compound & method & remark & work of separation [J/m²] \\
\hline
BiCl3 homobilayer (parent space group 12) & ML-r2SCAN+rVV10 & this method failed a lab check & 0.192 \\